A fitted model's guesses for real and hypothetical materials (not simulated directly).

According to ML-r²SCAN+rVV10, amorphous Ta72C28 at 2.487 g/cm³ (remark: a learned potential made the glass) has a formation energy relative to the pure elements of 0.0 eV/atom. At the ML-r²SCAN level, NpCuAgSe3 in P-1 shows an effective mass of a hole (m*h) of 1.6 m0. According to ML-r²SCAN, NaY(PO4)F in P-1 (at 300 K) has a lattice thermal conductivity κl in the absence of isotopic disorder of 1.8 W m-1 K-1. According to an ML model of a dielectric-dependent hybrid with spin–orbit coupling, KNbO3/Ba0.5Pb0.5Hf0.25Ge0.75O3 on NdGaO3(001) (remark: this method failed a lab check) has an Ev(first layer) - Ev(second layer) of -0.7 eV. According to an ML model of a dielectric-dependent hybrid with spin–orbit coupling, the SrHfxTi1−xO3 (x = 0.5)/SrHfxSn1−xO3 (x = 0.25) heterojunction, pseudomorphic on K0.5Na0.5TaO3(001) (remark: this method failed a lab check) has an Ec(second layer) - Ec(first layer) of 0.4 eV. According to ML-r²SCAN, the LuLi3Cl6(3 0 -1) surface in C2 has a valence band maximum below the vacuum level of 7.8 eV. According to ML-r²SCAN, Ga2Sr3As4 in C2/c (at 300 kelvin) has a lattice thermal conductivity κl in the absence of isotopic disorder of 1.6 W m-1 K-1. According to ML-r²SCAN, amorphous SiO2-Al2O3-TiO2 (molar ratio 73.4:18.3:8.3) (remark: a learned potential made the glass) has an energy of formation (E_form) of -3.0 eV/atom. According to ML-r²SCAN, HfScAgSe4 in P6_3mc (remark: without LO-TO splitting) has a highest phonon wavenumber at q = 0 (without LO–TO splitting) of 273 cm⁻¹. At the ML-r²SCAN+rVV10 level, the hexagonal PtSn(10-11)/SiO2(101) [P4_12_12] interface (remark: this method failed a lab check) shows an ideal work of separation (W_sep) of 1.8 J m⁻². At the ML-r²SCAN+rVV10 with HSE06 band edges level, Ga(010) in contact with GeO2(110) (rutile type) shows an Ec − EF at the interface of 0.6 eV. According to ML-r²SCAN+rVV10 with HSE06 band edges, Y(0001) in contact with Zr-terminated orthorhombic perovskite-structured CaZrO3(010) has an Ec − EF at the interface of 0.9 eV. According to ML-r²SCAN+U, the (100) surface of MoP5O15 in P21/m (from the bulk band edges) has a valence band maximum below the vacuum level of 8.3 eV. According to ML-HSE06, Si_Sb in Sb2S3 in Pnma (remark: further charges may be stable) has an acceptor level (-/0) above Ev of 0.9 eV. At the ML model of the study of adsorption in HSE06+D4 (starting from r²SCAN's structures) level, the Mo3TiC4(10-11) surface in R-3m shows a HSE06+D4 adsorption energy of hydrogen of -1.0 eV. According to ML-r²SCAN, the Sc3N2(3 1 -1) surface in C2/m has a work function Φ of 2.6 eV.